# Neural-network predictions (not calculations)

Crystal & Symmetry & Method & Shear modulus of elasticity [GPa] \\
\hline
Mo2Pd3 & I4/mmm & ML-DFT-r2SCAN & 96 \\
orthorhombic Hf₃K₂Nb₂Se₁₁ & C222₁, No. 20 & ML-r2SCAN+rVV10 & 15.6 \\